Estimated by a model fitted to DFT

monoclinic ZrO2, Nb_Zr substitutional defect next to substitutional Cl on the O site by estimated HSE06 => binding energy of the complex formed via Cl_O(+1) + Nb_Zr(+1) → Cl_O–Nb_Zr(+2) -0.09 eV
wurtzite GaN (space group P63mc), aluminum in place of one gallium atom paired with an Y_Ga substitution by ML-estimated HSE06 => binding energy associated with Al_Ga(0) + Y_Ga(0) → Al_Ga–Y_Ga(0) 0.03 eV
bixbyite In2O3 (space group Ia-3), complex of Hf at a site normally held by In and the Sb_In substitutional defect at nearest-neighbour separation by ML-HSE06 => binding energy (Fermi level at the host's own trapped hole's level) -0.63 eV
silicon, B_Si-Ga_Si pair by ML-HSE06 => pair binding energy (B_Si(-1) + Ga_Si(-1) + h⁺ → B_Si–Ga_Si(-1)) -0.02 eV
polar orthorhombic HfO2, Li_Hf-Sc_Hf pair by ML-predicted HSE06 => equilibrium binding energy at the conduction band's bottom -0.39 eV
α-quartz SiO2, I_O-V_Si complex by surrogate HSE06 => pair binding energy at total charge +1 7.45 eV
Hf0.5Zr0.5O2 in hafnia's polar orthorhombic form, with Hf and Zr in alternate (001) planes, Ag on the Zr site next to In substituting for Hf by ML-estimated HSE06 => binding energy for Ag_Zr(-3) + In_Hf(-1) → Ag_Zr–In_Hf(-4) -0.28 eV
rutile SnO2 (space group P42/mnm), single Si atom replacing Sn directly beside Ag substituting for Sn by ML-estimated HSE06 => charge-conserving binding energy for Ag_Sn(+1) + Si_Sn(0) → Ag_Sn–Si_Sn(+1) 0.95 eV
rhombohedral LaAlO3 (space group R-3c), Nb on Al's site next to interstitial H by ML-estimated HSE06 => reaction energy gain for Nb_Al(0) + H_i(+1) → Nb_Al–H_i(+1) 0.91 eV
quartz-type GeO2, interstitial manganese beside substitutional phosphorus on the oxygen sublattice by surrogate HSE06 => binding energy at E_F = the host's own trapped hole's level -2.22 eV
InGaZnO4 (space group P2/m), S on O's site next to W on In's site, an ordered alloy by surrogate HSE06 => energy gain upon S_O(0) + W_In(+1) → S_O–W_In(+1) 0.09 eV
BN (space group F-43m), Ta on B's site next to Ta on B's site by ML-predicted HSE06 => charge-neutral pair binding energy 2.02 eV
4H-SiC, Cd on Si's site next to P on C's site by estimated HSE06 => binding energy (positive if they attract) (Cd_Si(-1) + P_C(+1) → Cd_Si–P_C(0)) 0.71 eV
bixbyite Y2O3, O on the Y site beside C on the O site by surrogate HSE06 => fixed-charge binding energy for C_O(-2) + O_Y(-1) → C_O–O_Y(-3) 2.31 eV
SiGe, ordered as zinc blende (the real alloy is random), complex of a C atom occupying a Si site and Pd substituting for Ge by estimated HSE06 => reaction energy gain for C_Si(0) + Pd_Ge(+1) → C_Si–Pd_Ge(+1) 0.37 eV
α-Al2O3, C on O's site next to Se on O's site by surrogate HSE06 => binding energy with the Fermi level at the valence band's top -2.36 eV
wurtzite AlN, empty Al lattice site directly beside Sn substituting for Al by ML-HSE06 => binding energy (attraction positive) for Sn_Al(+1) + v_Al(-2) → Sn_Al–v_Al(-1) 1.41 eV
hexagonal La2O3 (space group P-3m1), F on the O site paired with a Ta atom occupying a La site by estimated HSE06 => defect-pair binding energy for F_O(+1) + Ta_La(+2) → F_O–Ta_La(+3) 0.05 eV
zinc-blende ZnTe, Ge at a site normally held by Zn next to C at a site normally held by Zn by ML-estimated HSE06 => complex binding energy with E_F at the conduction band's bottom 0.36 eV
rock-salt MgO, O on Mg's site next to Sr on Mg's site by estimated HSE06 => binding energy of the complex formed via O_Mg(+1) + Sr_Mg(0) → O_Mg–Sr_Mg(+1) 0.88 eV
bulk 2H-WSe2, interstitial W beside a Mo atom occupying a W site by ML-predicted HSE06 => association energy for Mo_W(0) + W_i(+2) → Mo_W–W_i(+2) 0.1 eV
3C-GaP, interstitial Be next to interstitial Na by surrogate HSE06 => binding energy (positive if they attract) (Be_i(0) + Na_i(+1) → Be_i–Na_i(+1)) 0.33 eV
2H-MoS2 (space group P63/mmc), complex of substitutional Nb on the Mo sublattice and Nb at a Mo site by ML-predicted HSE06 => binding energy, neutral complex from neutral partners -0.53 eV
zinc-blende CdTe, I_Te-Si_Cd complex by ML-HSE06 => neutral complex dissociation energy 0.52 eV